Approximate values from a learned model for materials that may not exist (not first-principles results):

the TaCr2/Ge(110) interface was studied in ML-r²SCAN, where its interface energy equals 1.0 J/m².
Within ML-r²SCAN, a neutral oxygen vacancy defect (Vac_{O}) in hexagonal Ba3YB9O18 in P6_3/m (oxygen chemical potential at its upper limit) is found to have a formation energy of 6.0 eV.
Within ML-HSE, promethium on the cadmium site (Pm_{Cd}) in orthorhombic MgCd2Se2S in Cmc2_1 (remark: further charges may be stable; 4f levels left out) is found to have a transition level above valence band (+1/0) of 2.5 eV.
Within ML-r2SCAN+rVV10, ZnSe(111)B/BiGaO3(001) (remark: this method failed a lab check) is found to have a work of separation of 0.8 J/m².
Within ML-r²SCAN, orthorhombic BaSr2Bi6O12 in Amm2 (at a temperature of 300 K) is found to have an isotopically pure lattice thermal conductivity of 1.5 W/(m K).
Within ML-DD-RSH-CAM, boron at an interstitial site (B_{i}) in orthorhombic Li4Sc2O5 in Cmmm (remark: further charges may be stable) is found to have a transition level above valence band (+1/0) of 5.9 eV.
Within ML-r2SCAN+rVV10, amorphous Ta65Al18N17 oxynitride with 10% N (remark: a learned potential made the glass) is found to have a density of 6.8 g/cm³.
non-crystalline Se67Ge22As11 was studied in ML-r2SCAN+rVV10 (remark: a learned potential made the glass), where its density equals 4.2 g/cm³.